Predictions of a model fitted to DFT for materials that may not exist.

When a H interstitial (Hᵢ) in thallium hafnium selenide Tl₂HfSe₃ (space group #11) (in the growth that favours it most) is calculated with ML-r2SCAN+rVV10 with HSE06 band edges (remark: further charges may be stable), the E_form at the VBM (q = -1) is 1.89 eV.